Wherever a method is named below, the value is a machine-learned estimate of what it would give, not a calculation or measurement. Some random noise has been added.

In estimated r2SCAN, the relaxed separation work (lower of the values for leaving the impurity on the film or on the substrate) associated with the interface between In(101) and Ta-ended TaB2(0001) (aluminium diboride structure) containing B at 0.62 monolayer coverage (remark: not checked against measurements) is 2.6 J/m².
The estimated r2SCAN+rVV10 number for the impurity-modified work of separation of Ru(0001) on SrO(110) (rock salt structure) with 2/3 ML of Cl trapped beneath the film (remark: this method failed a lab check: a work of adhesion's change between two substrates) is about 1.0 J/m².
[estimated r2SCAN+rVV10] The impurity-modified work of separation for the Pt3Sn(111)/thortveitite-type Y2Si2O7(110) interface with an amount of H equivalent to 1/2 ML (remark: this method failed a lab check: a work of adhesion's change between two substrates) is about 0.86 J/m².
The estimated r2SCAN functional places the relaxed adhesion energy (work per area to split the interface, minimized over which surface keeps the impurity) for the Ag(111)/C49-type TiSi2(111) boundary decorated with 1.2e15 H atoms per square centimetre (remark: not checked against measurements) at 0.8 J/m2.
